Predictions of a model fitted to DFT for materials that may not exist.

ML-HSE06 with spin–orbit coupling run on Cd0.1875Mg0.8125S/GaAs heterojunction, (001) orientation, at the in-plane lattice constant of Zn0.5625Cd0.4375Se (remark: this method failed a lab check) finished: conduction band offset of the second layer with respect to the first layer = -0.52 eV
ML-r2SCAN+rVV10 with HSE06 band edges run on I4/mmm Pt2Si(112) on Ibam SiSe2(110) (remark: this method failed a lab check) finished: electron injection barrier = 0.72 eV
ML-r2SCAN+rVV10 run on amorphous Zn75Al17Sn8 oxide (remark: a learned potential made the glass) finished: E = 102 GPa
ML-HSE run on B2O3 (Pna21, orthorhombic) finished: high-frequency dielectric constant ε∞ = 2.80
ML-r²SCAN run on Ba4K2Te2Se13 (Pmmn, orthorhombic) finished: estimated band gap Eg = 1.04 eV
ML-r²SCAN run on pyrochlore-type In2Pd2O7, temperature: 300 finished: average LTC at 300 K excluding isotope scattering, from r2SCAN Boltzmann transport calculations = 12.5 W/m-K
ML-HSE run on Ca3SeS2 (P212121) finished: high-frequency dielectric constant ε∞ = 4.68
ML-r²SCAN run on MnGa8 (I4/mmm, tetragonal), Mn/Ga site exchange, charge: 0 finished: formation energy of a close antisite pair = 0.34 eV
ML-r²SCAN run on U4Rb2Se2O17 (Pnnm, orthorhombic) finished: shear modulus = 26.0 GPa
ML-r²SCAN run on GaW/a-Al2O3 interface, interfacial oxygen 2 nm⁻² (remark: a learned potential made the glass; this method failed a lab check) finished: EWF = 4.43 eV
ML-r²SCAN run on CaLu2ZrS6 (C2/m) finished: high-frequency dielectric constant ε∞ = 5.70
ML-r²SCAN run on aluminum lanthanum titanium lutetium oxide glass (La/(Al+La+Ti+Lu) = 0.2, Ti/(Al+La+Ti+Lu) = 0.17, Lu/(Al+La+Ti+Lu) = 0.07) (remark: a learned potential made the glass) finished: total dielectric constant (electronic + ionic) = 14.7
ML-r²SCAN run on As6CN2 (11-21) (P-31m, trigonal) finished: r2SCAN-calculated hydrogen adsorption energy ΔE_H = -0.22 eV
an ML model of a dielectric-dependent hybrid with spin–orbit coupling run on NaTaO3/LaGa0.75Sc0.25O3 heterojunction, (001) orientation, at the in-plane lattice constant of KTaO3 (remark: this method failed a lab check) finished: valence band offset of the first layer with respect to the second layer = -0.09 eV
ML-r²SCAN run on ZrGa2ZnN4 (P3m1, trigonal) finished: effective mass (holes) = 1.15 m_0
ML-HSE06 with spin–orbit coupling run on In0.375Ga0.625As/In0.3125Al0.5Ga0.1875As0.625P0.375 heterojunction, (001) orientation, at the in-plane lattice constant of GaAs (remark: this method failed a lab check) finished: conduction band offset of the second layer with respect to the first layer = 0.61 eV